{"formula": "Ti3SnO8", "sg": "Cc", "xc": "ML-HSE", "electronic permittivity": 5.2}
{"formula": "LaBi2O4Br", "sg": "P-1", "xc": "ML-HSE", "electronic permittivity": 4.8}
{"formula": "BaZr2O5", "sg": "C2/m", "xc": "ML-r²SCAN", "electronic permittivity": 4.2}
{"formula": "Ti₃Sn₂O₁₀", "sg": "Cmm2", "xc": "ML-HSE", "electronic permittivity": 5.1}
{"formula": "Na₄YSb₃Te₈", "sg": "P1̄", "xc": "ML-r²SCAN", "electronic permittivity": 12}
{"formula": "Ba14Hf8Sn9O48", "sg": "P3", "xc": "ML-HSE", "electronic permittivity": 4.0}
{"formula": "La3Y3Sb2O14", "sg": "P-3", "xc": "ML-HSE", "electronic permittivity": 3.9}
{"formula": "La₄Bi₂S₃O₇", "sg": "P2₁2₁2₁", "xc": "ML-r2SCAN and HSE06", "electronic permittivity": 5.5}
{"formula": "CaHfN₂", "sg": "P4/nmm", "xc": "ML-r²SCAN", "electronic permittivity": 6.2}
{"formula": "Ba21Ra3Hf8O40", "sg": "I-42m", "xc": "ML-r²SCAN", "electronic permittivity": 3.9}
{"formula": "TlV(CO₃)₂", "sg": "R3̄", "xc": "ML-r2SCAN+U and HSE06", "electronic permittivity": 3.5}
{"formula": "Ca2CrSnO6", "sg": "P21/c", "xc": "ML-HSE", "electronic permittivity": 4.7}
{"formula": "KPrMo₂O₈", "sg": "C2/c", "xc": "ML-HSE", "electronic permittivity": 3.7}
{"formula": "Li4ZnSi2HgS8", "sg": "P-1", "xc": "ML-r²SCAN", "electronic permittivity by r2SCAN": 4.6}
{"formula": "AcZrO2N", "sg": "Pna21", "xc": "ML-r2SCAN0", "electronic permittivity": 5.1}
{"formula": "CdZn2Si2O7", "sg": "Cmcm", "xc": "ML-HSE", "electronic permittivity": 2.9}
{"formula": "Ca₂VN₃", "sg": "Cmce", "xc": "ML-r²SCAN", "electronic permittivity": 6.4}
{"formula": "TmFeO₃", "sg": "Pnma", "xc": "ML-HSE", "electronic permittivity": 4.9}
{"formula": "Sn₂GeMo₃F₁₈", "sg": "P1̄", "xc": "ML-HSE", "electronic permittivity": 2.7}
{"formula": "NaTaWN4", "sg": "P21", "xc": "ML-HSE", "electronic permittivity": 6.0}
{"formula": "Zr₂MoW₃S₁₂", "sg": "P2₁", "xc": "ML-r2SCAN and r2SCAN+rVV10", "electronic permittivity": 10}
{"formula": "TiSn(PO₄)₂", "sg": "P2₁/m", "xc": "ML-HSE", "electronic permittivity": 3.5}
{"formula": "Ba₃CuGeP₅", "sg": "Immm", "xc": "ML-HSEsol", "electronic permittivity": 9}
{"formula": "Be2AlO2N", "sg": "P-3m1", "xc": "ML-HSE", "electronic permittivity": 3.5}